# Machine-learning estimates for known or invented materials

NaSbO3/KTa0.75Nb0.25O3 on NdScO3(001) by an ML model of a dielectric-dependent hybrid + spin-orbit coupling (remark: this method failed a lab check) -> ΔEv (NaSbO3 relative to KTa0.75Nb0.25O3) -0.4 eV
interface of β-Al0.5In0.25Ga1.25O3 with β-Ga1.25Al0.75O3, (−201) orientation, at the in-plane lattice constant of β-Al1.25In0.5Ga0.25O3 by an ML model of a dielectric-dependent hybrid + spin-orbit coupling (remark: this method failed a lab check) -> ΔEv (β-Al0.5In0.25Ga1.25O3 relative to β-Al0.75Ga1.25O3) 0.2 eV
K0.5Ag0.5TaO3/Ba0.5Sr0.5TiO3 on La0.5Y0.5AlO3(001) by an ML model of a dielectric-dependent hybrid + spin-orbit coupling (remark: this method failed a lab check) -> ΔEv (K0.5Ag0.5TaO3 relative to Ba0.5Sr0.5TiO3) 0.1 eV
interface of β-Al0.5In0.25Ga1.25O3 with β-Al1.25In0.5Ga0.25O3, (010) orientation, at the in-plane lattice constant of β-AlGaO3 by an ML model of a dielectric-dependent hybrid + spin-orbit coupling (remark: this method failed a lab check) -> ΔEv (β-Al0.5In0.25Ga1.25O3 relative to β-Al1.25In0.5Ga0.25O3) 0.2 eV
interface of Pb0.5Sr0.5HfO3 with Ba0.5Pb0.5Hf0.5Ti0.5O3, (001) orientation, at the in-plane lattice constant of Ba0.5Sr0.5Hf0.25Sn0.75O3 by an ML model of a dielectric-dependent hybrid + spin-orbit coupling (remark: this method failed a lab check) -> ΔEv (Sr0.5Pb0.5HfO3 relative to Ba0.5Pb0.5Hf0.5Ti0.5O3) 0.3 eV
interface of SrHfO3 with Pb0.5Sr0.5SnO3, (001) orientation, at the in-plane lattice constant of LaAl0.75Sc0.25O3 by an ML model of a dielectric-dependent hybrid + spin-orbit coupling (remark: this method failed a lab check) -> ΔEv (SrHfO3 relative to Sr0.5Pb0.5SnO3) -1.0 eV
interface of CaSn0.25Zr0.75O3 with Na0.5K0.5NbO3, (001) orientation, at the in-plane lattice constant of BaTiO3 by an ML model of a dielectric-dependent hybrid + spin-orbit coupling (remark: this method failed a lab check) -> ΔEv (CaZr0.75Sn0.25O3 relative to K0.5Na0.5NbO3) -0.6 eV
interface of LaInO3 with LaAlO3, (001) orientation, at the in-plane lattice constant of Na0.5Ag0.5SbO3 by an ML model of a dielectric-dependent hybrid + spin-orbit coupling (remark: this method failed a lab check) -> ΔEv (LaInO3 relative to LaAlO3) 0.3 eV